A fitted model's guesses for materials that may not exist (not calculations):

- Rh(001) on a Ga₂O₃(010) (β-gallia type) substrate: ML-r²SCAN+rVV10 with HSE06 band edges φ_Bn 1.32 eV
- amorphous 50La₂O₃·36Y₂O₃·14Al₂O₃: ML-r²SCAN+rVV10 (remark: a learned potential made the glass) per-atom formation energy -3.68 eV atom⁻¹